Machine-learning estimates, not calculations

compound  functional  remark  work of separation [J/m²]
orthorhombic BaPd(010)/hexagonal ScB2(0001)  ML-predicted r²SCAN+rVV10  -  2.04
cubic TiIr3(100)/monoclinic LaTaO4(100)  ML-predicted r²SCAN+rVV10  this method failed a lab check: work of separation  1.64
face-centered cubic Pd(111)/body-centered cubic Nb(110)  ML-predicted r²SCAN+rVV10  -  5.04
hexagonal NiSb(0001)/hexagonal Hf(10-10)  ML-predicted r²SCAN+rVV10  -  3.93